Estimated by a model fitted to DFT

Calculations on HfSi2(001) grown on In(110) with ML-r2SCAN+rVV10 yield a work of separation of 1.5 J/m². Calculations on CrO2(110) grown on Zn2SnO4(001) [spinel (100)] with ML-r2SCAN+rVV10 (remark: this method failed a lab check: work of separation) yield a work of separation of 1.7 J/m². With ML-r2SCAN+rVV10, we obtain for CdO(100) grown on SrBiO3(10-1) a work of separation of 1.3 J/m². Calculations on Nb2Se(001) grown on P(010) with ML-r2SCAN+rVV10 (remark: this method failed a lab check: work of separation) yield a work of separation of 0.8 J/m².